Machine-learning estimates, not calculations

With ML-estimated r2SCAN+rVV10, we obtain for a film of PrMg(100) on ScB₂(101̄1) a work per unit area to separate the interface into two free surfaces of 2.2 J/m2.
With ML-estimated r2SCAN+rVV10, we obtain for a film of Al(111) on SiO₂(110) (I4̄2d) (remark: this method failed a lab check: work of separation) a work per unit area to separate the interface into two free surfaces of 1.5 J/m2.